Estimates for ideal, clean interfaces

When the tetragonal SnO₂(100)/cubic Tl₂PtCl₆(100) interface is calculated with ML-estimated r2SCAN+rVV10, the interface separation energy is 0.28 J m-2.

We ran ML-estimated r2SCAN+rVV10 on the tetragonal ZrSiS(001)/rhombohedral Ni₃S₂(101̄1) interface and found that its interface separation energy is 0.72 J m-2.

We ran ML-estimated r2SCAN+rVV10 on C2/c V2Se9(110) on Pbca PdSe2(001) and found that its interface separation energy is 0.24 J m-2.

We ran ML-estimated r2SCAN+rVV10 on Cmc21 MoP2(010) on P6/mmm TaB2(10-11) and found that its interface separation energy is 1.49 J m-2.

When the tetragonal KAgO(110)/InSe(0001) [P6̄m2] interface is calculated with ML-estimated r2SCAN+rVV10, the interface separation energy is 0.3 J m-2.

We ran ML-estimated r2SCAN+rVV10 on the fcc Pt(110)/chalcopyrite CuAlTe₂(103) interface (remark: this method failed a lab check: work of separation) and found that its interface separation energy is 2.94 J m-2.

When the hexagonal Ru(101̄0)/orthorhombic Y₃Ge₅(001) interface is calculated with ML-estimated r2SCAN+rVV10, the interface separation energy is 4.03 J m-2.

When the C15 HfMo₂(111)/cubic TiIr₃(100) interface is calculated with ML-estimated r2SCAN+rVV10, the interface separation energy is 6.25 J m-2.

We ran ML-estimated r2SCAN+rVV10 on the L12 Ni₃Si(100)/tetragonal Ga₂AsP(001) [zincblende (100)] interface (remark: this method failed a lab check: work of separation) and found that its interface separation energy is 3.26 J m-2.

We ran ML-estimated r2SCAN+rVV10 on P63/mmc NiAs(10-10) on R-3m Y2C(10-14) and found that its interface separation energy is 2.88 J m-2.

When the cubic HfC(100)/monoclinic TaS₃(102̄) interface is calculated with ML-estimated r2SCAN+rVV10, the interface separation energy is 1.02 J m-2.

When the trigonal Co₂AlSi₂(0001)/cubic ZnS(111)A interface is calculated with ML-estimated r2SCAN+rVV10 (remark: this method failed a lab check: work of separation), the interface separation energy is 1.17 J m-2.

We ran ML-estimated r2SCAN+rVV10 on Pnma BaCl2(001) on P21 Te2O5(100) and found that its interface separation energy is 0.74 J m-2.

When the hexagonal LaZn₅(112̄1)/tetragonal Sn(100) interface is calculated with ML-estimated r2SCAN+rVV10, the interface separation energy is 1.71 J m-2.

When the orthorhombic YGe₃(010)/CsCl-type PrCd(110) interface is calculated with ML-estimated r2SCAN+rVV10, the interface separation energy is 2.24 J m-2.

We ran ML-estimated r2SCAN+rVV10 on Pm-3m HoMg(100) on I41/amd Mo2N(001) and found that its interface separation energy is 3.05 J m-2.

We ran ML-estimated r2SCAN+rVV10 on the Pt₃Sn(111)/corundum-structured Ga₂O₃(112̄0) interface (remark: this method failed a lab check: a work of adhesion's change between two substrates) and found that its work of interfacial separation per unit area is 1.32 J m-2.

When the C15 YPt₂(110)/cubic LuRh₂(110) interface is calculated with ML-estimated r2SCAN+rVV10, the interface separation energy is 4.28 J m-2.

When the tetragonal Hf₅Te₄(100)/rhombohedral GeSb₂Te₄(0001) interface is calculated with ML-estimated r2SCAN+rVV10 (remark: this method failed a lab check: work of separation), the interface separation energy is 0.41 J m-2.

We ran ML-estimated r2SCAN+rVV10 on the hexagonal VP(101̄0)/orthorhombic V₃B₄(110) interface and found that its interface separation energy is 3 J m-2.

We ran ML-estimated r2SCAN+rVV10 on P63/mcm Hf5Ge3(10-11) on P63/mmc Zr2InN(10-10) and found that its interface separation energy is 2.08 J m-2.

We ran ML-estimated r2SCAN+rVV10 on the Pb(001)/W₂C(111) interface (remark: this method has passed no lab check, and failed one on pairs that react) and found that its work of interfacial separation per unit area is 2.02 J m-2.

We ran ML-estimated r2SCAN+rVV10 on the L12 HfIr₃(100)/cubic TaC(100) interface and found that its interface separation energy is 4.11 J m-2.

When the monoclinic LuNbO₄(010)/SiO₂(110) [I4̄2d] interface is calculated with ML-estimated r2SCAN+rVV10, the interface separation energy is 2.32 J m-2.